Task: estimate the ML-r2SCAN + SOC result for antimony telluride (Sb2Te3) [Cc, No. 9].
Answer: valence-band spin splitting 81.89 meV

Q: What does ML-r2SCAN + SOC give for Pb2OBrF [Cmme]?
A: The valence-band spin splitting is 0.00 meV.

Task: estimate the ML-r2SCAN + SOC result for GdZnPS [R-3m].
Answer: valence-band spin splitting 0.00 meV

Task: estimate the ML-r2SCAN + SOC result for cesium dimolybdate (Cs2Mo2O7) [C2/m, No. 12].
Answer: valence-band spin splitting 0.00 meV

Q: What does ML-r2SCAN + SOC give for Al1 As2 K2 Rb1 [Ibam, No. 72]?
A: The valence-band spin splitting is 0.00 meV.

Task: estimate the ML-r2SCAN + SOC result for K2 Na2 O3 Se3 [Cmc21, No. 36].
Answer: valence-band spin splitting 0.41 meV

Task: estimate the ML-r2SCAN + SOC result for LiRh(SeO4)2 [C2/m].
Answer: valence-band spin splitting 0.00 meV

Task: estimate the ML-r2SCAN + SOC result for Ba1 Se1 Sr1 Te1 [R3m, No. 160].
Answer: valence-band spin splitting 0.00 meV

Task: estimate the ML-r2SCAN + SOC result for Cu1 Hf1 In1 S4 [Imma, No. 74].
Answer: valence-band spin splitting 0.00 meV

Task: estimate the ML-r2SCAN + SOC result for zinc metaphosphate (ZnP2O6) [Pbcn, No. 60].
Answer: valence-band spin splitting 0.00 meV

Q: What does ML-r2SCAN + SOC give for Er2 Mn3 Sc3 Te13 Tl5 [Cmcm, No. 63]?
A: The valence-band spin splitting is 0.00 meV.

Q: What does ML-r2SCAN + SOC give for Ag2 F18 K1 Mn3 Sc3 [P-31c, No. 163]?
A: The valence-band spin splitting is 0.00 meV.

Task: estimate the ML-r2SCAN + SOC result for Ag1 Li1 P2 Ra2 [P-6m2, No. 187].
Answer: valence-band spin splitting 0.03 meV

Task: estimate the ML-r2SCAN + SOC result for Ag1 Al2 Li1 Te4 [I-4, No. 82].
Answer: valence-band spin splitting 12.55 meV

Q: What does ML-r2SCAN + SOC give for Cs6 Hf1 O13 W2 Zn2 [C2/c, No. 15]?
A: The valence-band spin splitting is 0.00 meV.

Q: What does ML-r2SCAN + SOC give for Cl1 Sc1 Te1 [R3, No. 146]?
A: The valence-band spin splitting is 7.45 meV.

Task: estimate the ML-r2SCAN + SOC result for C14H24Ag2F4O4S4 [P-1, No. 2].
Answer: valence-band spin splitting 0.00 meV

Task: estimate the ML-r2SCAN + SOC result for F2 Na1 O2 Sb1 [C2/c, No. 15].
Answer: valence-band spin splitting 0.00 meV

Q: What does ML-r2SCAN + SOC give for Ga1 Li3 S5 Se1 Sm2 [Cc, No. 9]?
A: The valence-band spin splitting is 0.03 meV.

Task: estimate the ML-r2SCAN + SOC result for Sc2TiSn3F12 [Cccm].
Answer: valence-band spin splitting 0.00 meV

Q: What does ML-r2SCAN + SOC give for Br3 Li2 O9 Rb1 [P21/c, No. 14]?
A: The valence-band spin splitting is 0.00 meV.

Q: What does ML-r2SCAN + SOC give for Cs2BaS2 [P21/c]?
A: The valence-band spin splitting is 0.00 meV.

Task: estimate the ML-r2SCAN + SOC result for Ag1 K1 O4 S1 [P-1, No. 2].
Answer: valence-band spin splitting 0.00 meV

Task: estimate the ML-r2SCAN + SOC result for Ag2 Al2 S1 Se3 [C2, No. 5].
Answer: valence-band spin splitting 28.82 meV

Q: What does ML-r2SCAN + SOC give for I1 O6 Ta1 [C2/m, No. 12]?
A: The valence-band spin splitting is 0.00 meV.

Q: What does ML-r2SCAN + SOC give for ZnSc2S4 thiospinel?
A: The valence-band spin splitting is 0.00 meV.

Q: What does ML-r2SCAN + SOC give for C1 Cs1 Li1 N2 [P4/nmm, No. 129]?
A: The valence-band spin splitting is 0.00 meV.

Q: What does ML-r2SCAN + SOC give for AgBiOS [R3m]?
A: The valence-band spin splitting is 26.17 meV.

Q: What does ML-r2SCAN + SOC give for Hf2Pt2GaAs [I-42d]?
A: The valence-band spin splitting is 13.66 meV.

Q: What does ML-r2SCAN + SOC give for As1 Cr1 Cs1 O6 [Ima2, No. 46]?
A: The valence-band spin splitting is 0.04 meV.

Q: What does ML-r2SCAN + SOC give for Al1 Br1 Cl4 Rh2 Se2 [P-1, No. 2]?
A: The valence-band spin splitting is 0.00 meV.

Task: estimate the ML-r2SCAN + SOC result for Cl6 Sb1 Tl1 [C2/c, No. 15].
Answer: valence-band spin splitting 0.00 meV